| compound | symmetry | case | method | remark | result |
|---|---|---|---|---|---|
| Ag2O3 | Fdd2 | interstitial H | ML-r2SCAN with HSE06 band edges | further charges may be stable | (+/0) level relative to the valence band maximum 1.65 eV |
| Ba2SiSe2S2 | P21/m | - | ML-r2SCAN+rVV10 | without LO-TO splitting | ω_max(Γ) 521 cm-1 |
| Pd in Ti at 400 K | - | - | ML-r2SCAN meta-GGA | - | GB segregation free energy -0.33 eV |
| O4 Ra1 Se1 | #64 | neutral vacancy on the radium sublattice, Ra-rich | ML-r2SCAN meta-GGA | - | formation energy E_f 12.01 eV |
| Ce4 Li2 Na1 Rb1 S8 | #7 | - | ML-DD-RSH-CAM with spin-orbit coupling | - | predicted bandgap energy 3.29 eV |
| ordered AlSb0.125P0.875 | #148 | - | ML-HSE06 hybrid DFT | - | predicted bandgap energy 1.59 eV |
| amorphous Co58Si24Ti18 oxide | - | - | ML-r2SCAN+rVV10 | a learned potential made the glass | mass density (ρ) 4.11 g/cm3 |
| Cl6 Er1 Fr2 Na1 | #225 | substitutional holmium impurity at the erbium site, in the growth that favours it most | ML-r2SCAN+rVV10 with HSE06 band edges | further charges may be stable | ΔHf (EF = E_VBM + Eg/2) -0.14 eV |
| IrGa/gallium nitride (000-1) interface | - | - | ML-r2SCAN meta-GGA | - | interfacial energy per unit area (γ_int) 1.39 J/m² |
| orthorhombic strontium hafnate (010)/cubic titanium carbide (100) stack | - | - | ML-r2SCAN+rVV10 | this method failed a lab check | work of separation 2.25 J/m² |
| Ge2 Mn1 Se4 | #4 | - | ML-HSE06 hybrid DFT | - | predicted bandgap energy 1.86 eV |
| amorphous Ga43Sb17S24Se16 | - | - | ML-r2SCAN+D3 | a learned potential made the glass | predicted E_gap (excl. tail states) 1.65 eV |
| Ba2 O4 Zr1 | #139 | interstitial hydrogen | an ML model of the study of a defect (r2SCAN, against HSE06's band edges) | further charges may be stable | energy of formation of the defect with the Fermi energy at the gap centre, in the growth limit that favours it 0.65 eV |
| largely disordered Sn3Zr on a zirconia substrate | - | - | ML-r2SCAN meta-GGA | a learned potential made the glass; this method failed a lab check | WF_eff 3.88 eV |
| R-3m KNdTe2(10-11) on P63mc GaN(11-20), fit 2 | - | - | ML-r2SCAN+rVV10 | this method failed a lab check | work of separation 0.58 J/m² |
| C1 Co1 Hf1 Ru2 | #123 | (103) surface plane | ML-r2SCAN meta-GGA | - | WF 4.37 eV |
| Ca1 Hg1 Sn1 Sr1 | #129 | (201) surface plane | ML-r2SCAN meta-GGA | - | specific surface energy 0.63 J/m² |
| Al1 Ce2 Ge6 | #12 | (31-1) surface plane | ML-r2SCAN meta-GGA | - | WF 3.96 eV |
| amorphous Al0.91Si0.09O0.76N0.53 | - | - | ML-r2SCAN+rVV10 | a learned potential made the glass | elastic modulus 193 GPa |
| As4 C6 Mg2 Mo6 Sc3 | #165 | (0001) surface plane | an ML model of the study of adsorption in HSE06+D4 (starting from r2SCAN's structures) | - | carbon adsorption energy E_ads at the HSE06-D4 level 3.88 eV |
| In0.8125Ga0.1875As0.1875P0.8125/In0.3125Al0.5625Ga0.125P on InAs(001) | - | - | ML-HSE06 with spin–orbit coupling | this method failed a lab check | conduction band lineup (In0.3125Al0.5625Ga0.125P measured from In0.8125Ga0.1875As0.1875P0.8125) 0.32 eV |
| amorphous Sn9S91 (at.%) | - | - | ML-r2SCAN with HSE06's shift | a learned potential made the glass; this method failed a lab check | predicted Tauc gap 1.93 eV |
| tantalum nitride (10-10) (P-62m)/orthorhombic arsenic pentoxide (100) stack | - | - | ML-r2SCAN+rVV10 | this method failed a lab check | work of separation 4.41 J/m² |
| gallium arsenide/InAlAs (In content 56.25%) heterojunction, strained to InP (110) | - | - | ML-HSE06 with spin–orbit coupling | this method failed a lab check | valence band lineup (GaAs measured from In0.5625Al0.4375As) 0.35 eV |
| amorphous Sb55Hf27Si18 oxide | - | - | ML-r2SCAN meta-GGA | a learned potential made the glass | static relative permittivity 13.0 |
| InAsP (P content 50%)/GaAs0.4375P0.125Sb0.4375 heterojunction, strained to InP (001) | - | - | ML-HSE06 with spin–orbit coupling | this method failed a lab check | conduction band lineup (GaAs0.4375P0.125Sb0.4375 measured from InAs0.5P0.5) 0.40 eV |
| SbThCl | P3m1 | - | ML-r2SCAN+rVV10 | - | electron band mass 0.62 mₑ |
| SbFe3 on an alumina substrate, with 7 interfacial O atoms per nm² | - | - | ML-r2SCAN meta-GGA | a learned potential made the glass; this method failed a lab check | WF_eff 5.39 eV |
| HgP2 | P43212 | P vacancy | ML-DD-RSH-CAM | further charges may be stable | (0/-) level relative to the valence band maximum 0.77 eV |
| cubic lithium sulfide (110)/cubic strontium fluoride (111) stack, lattice match 2 | - | - | ML-r2SCAN+rVV10 | this method failed a lab check | work of separation 0.67 J/m² |
| O2 Tc1 | #194 | substitutional chlorine impurity at the oxygen site, in the growth that favours it most | ML-r2SCAN+rVV10 with HSE06 band edges | further charges may be stable | ΔHf (EF = E_VBM + Eg/2) 1.96 eV |
| Sb12GeO20 | I23 | Nb on Ge's site | ML-r2SCAN with HSE06 band edges | further charges may be stable | (+/0) level relative to the valence band maximum 2.96 eV |